A fitted model's guesses for known or invented materials:

1. Ir8Ni6Fe2CrSc (space group P4/mmm, #123): ML-DFT (r2SCAN) magnetic moment per atom 0.042 μB per atom
2. V6P6H12NO6 (space group P21/m, #11): ML-r2SCAN+rVV10 electron DOS mass mde 5.0 m0
3. SnAl2AuBa (space group I4mm, #107): ML-DFT (r2SCAN) maximum plasma frequency 4.54 eV
4. PtPdIr12Zn3Ti3 (space group Cmcm, #63): ML-DFT (r2SCAN) stiffness matrix element C13 211 GPa
5. AlMnCr4 (space group P4/mmm, #123): ML-DFT (r2SCAN) magnetisation μ0M 0.199 T
6. Fe2VTiSb2 (space group P-4m2, #115): ML-DFT (r2SCAN) density 7.25 g/cc
7. ordered MgTe0.75Se0.25 (space group Pmm2, #25): ML-DD-r2SCANH with spin-orbit coupling energy by which the lowest direct gap exceeds the band gap with the DD-r2SCANH functional 0.000 eV
8. GaHg2AgTe4 (space group I-42m, #121): ML-r2SCAN+rVV10 phonon free energy Fph(200 K) -28.8 meV atom⁻¹
9. VTiSc2N2 (space group P63/mmc, #194): ML-DFT (r2SCAN) absolute value of the spin polarization at EF 1.0 %
10. Mn7PbSr8F32 (space group P1, #1): ML-r2SCAN+U magnetic moment per atom 0.310 μB per atom
11. KHN2O4 (space group P21/c): ML-r2SCAN+rVV10 stiffness matrix element C11 27 GPa
12. GaLa (space group Fdd2, #43): ML-DFT (r2SCAN) (remark: probably metallic, and in good metals electrons carry most of the heat) amorphous limit of the lattice thermal conductivity 0.462 W/mK